Estimated by a model fitted to DFT

formula, method, remark, ideal work of separation [J/m²]
tetragonal MoSi₂(110)/orthorhombic Ag₃AsS₄(010), surrogate r²SCAN+rVV10, this method failed a lab check: work of separation, 1.52
hexagonal TaSi₂(101̄0)/tetragonal ZnF₂(110), surrogate r²SCAN+rVV10, this method failed a lab check: work of separation, 1.56
Pa-3 PdSb2(100) on F-43m ZnS(110), surrogate r²SCAN+rVV10, this method failed a lab check: work of separation, 0.46
β′-TaRu(101)/cubic RbCl(100), surrogate r²SCAN+rVV10, this method failed a lab check: work of separation, 0.66
tetragonal CuAl₂(211)/CsCl-type SmRh(100), surrogate r²SCAN+rVV10, -, 4
Pm-3m BaMoO3(100) on P63/mmc Zr(0001), surrogate r²SCAN+rVV10, -, 3.7
Fd-3m LaNi2(111) on R-3m CdCl2(0001), surrogate r²SCAN+rVV10, this method failed a lab check: work of separation, 0.69
Cr(110) on SnO2(101) (rutile structure), surrogate r²SCAN+rVV10, this method failed a lab check: a work of adhesion's change between two substrates, 3.74